A fitted model's guesses for real and hypothetical materials

Calculations on Zr–Al–Nb–O glass (22.8 at.% Zr, 7.8 at.% Al, 3.4 at.% Nb and 65.9 at.% O) with ML-DFT (r2SCAN) (remark: a learned potential made the glass) yield a static k value of 20.6. With ML-DFT (r2SCAN), we obtain for Sn–Si–Al–W–O glass (22.4 at.% Sn, 4.3 at.% Si, 3.3 at.% Al, 3 at.% W and 67.1 at.% O) (remark: a learned potential made the glass) a static k value of 12.5. With ML-DFT (r2SCAN), we obtain for Ta–Ba–O–N glass (20.9 at.% Ta, 19.3 at.% Ba, 35.8 at.% O and 23.9 at.% N) (remark: a learned potential made the glass) a static k value of 15.3. With ML-DFT (r2SCAN), we obtain for GeSiTe glass (atomic ratio Ge:Si:Te = 15:18:67) (remark: a learned potential made the glass) a static k value of 16.0. Calculations on amorphous Si44Al40Mo16 oxide with ML-DFT (r2SCAN) (remark: a learned potential made the glass) yield a static k value of 6.07. Calculations on amorphous Al58Si26Hf16 oxynitride with 50% N with ML-DFT (r2SCAN) (remark: a learned potential made the glass) yield a static k value of 11.1. With ML-DFT (r2SCAN), we obtain for amorphous H26Si50N24 at 2.243 g/cm³ (remark: a learned potential made the glass) a static k value of 9.8. With ML-DFT (r2SCAN), we obtain for amorphous Al64Mg31Y5 oxide (remark: a learned potential made the glass) a static k value of 9.3. Calculations on amorphous H48N18Mg16C18 at 1.943 g/cm³ with ML-DFT (r2SCAN) (remark: a learned potential made the glass) yield a static k value of 6.57. With ML-DFT (r2SCAN), we obtain for amorphous Ti52Ca37La11 oxide (remark: a learned potential made the glass) a static k value of 20.3. With ML-DFT (r2SCAN), we obtain for amorphous Si42N39B19 oxide (remark: a learned potential made the glass) a static k value of 4.96. With ML-DFT (r2SCAN), we obtain for amorphous Sn49In23Zn18W10 oxide (remark: a learned potential made the glass) a static k value of 15.4.